Surrogate-model predictions for possibly hypothetical materials (not simulated directly)

RbTaSb2 [Pna21] (temperature: 300) was studied in ML-r²SCAN, where its lattice contribution to the thermal conductivity at room temperature (directional average, single isotope per element, r2SCAN + BTE) equals 0.64 W/(m K).
The point defect N<sub>S</sub> in monoclinic Cd<sub>3</sub>BeBa<sub>8</sub>S<sub>12</sub> [P2/c] was studied in ML-HSE06 (remark: further charges may be stable), where its (0/−) charge transition level above the VBM equals 1.40 eV.
Within ML-r²SCAN+rVV10 with HSE06 band edges, iridium(001)/gallium oxide (11−20) (corundum type) is found to have an electron injection barrier of 1.16 eV.
A (001)-oriented surface of monoclinic Ta<sub>3</sub>Hf<sub>25</sub>N<sub>21</sub> [P2<sub>1</sub>/c] was studied in an ML model of the study of adsorption in HSE06 (starting from r²SCAN's structures), where its oxygen adsorption energy calculated with the HSE06 hybrid functional equals -2.39 eV.
the single-layer α-In<sub>2</sub>Se<sub>3</sub> (octahedral indium down)/antimony(0001) interface was studied in ML-r²SCAN+rVV10 with HSE06 band edges (remark: this method failed a lab check), where its electron injection barrier equals -0.39 eV.
Within ML-r²SCAN, BaAuZn2Pd [I4mm] is found to have a ρ(300 K) of 23.1 μΩ·cm.
Within ML-r²SCAN, rhombohedral In<sub>7</sub>YO<sub>12</sub> [R-3] (remark: without LO-TO splitting) is found to have a maximum zone-center phonon frequency (no LO-TO splitting) of 634 cm^-1.
Within ML-HSE06, the (100) surface of K2NaLuF6 [Fm-3m] (from the bulk band edges) is found to have an E<sub>vac</sub> − E<sub>VBM</sub> of 7.97 eV.
NbB on InAlP2(001) was studied in ML-r²SCAN, where its interfacial energy σ equals 1.17 J/m^2.
amorphous Co79Bi15B6 was studied in ML-r²SCAN (remark: a learned potential made the glass), where its formation energy per atom (E<sub>form</sub>) equals 0.21 eV atom⁻¹.
Within ML-r²SCAN+U, Ba2Mg3CoO10 [P21] is found to have a formation enthalpy of -2.00 eV atom⁻¹.
Within ML-r²SCAN, tetragonal In<sub>2</sub>Nb<sub>2</sub>MgHfO<sub>11</sub> [P4mm] is found to have an elastic shear modulus of 82 GPa.